Estimated by a model fitted to DFT

At the ML-r2SCAN meta-GGA level, Ar_i diffusion in zircon-type hafnium silicate (charge state 0) shows a migration barrier of 0.14 eV. At the estimated HSE06 hybrid DFT level, Ge_i diffusion in wurtzite beryllium oxide (charge state -2) shows a migration barrier of 1.27 eV. According to ML-HSE06 hybrid DFT, Mo migration by the interstitial mechanism in InGaAs2 (P-4m2) (ordered zinc-blende, charge +1) has a migration barrier of 0.74 eV. At the ML-predicted HSE06 hybrid DFT level, Ge_i diffusion in bixbyite scandium oxide (charge state +2) shows a migration barrier of 1.72 eV.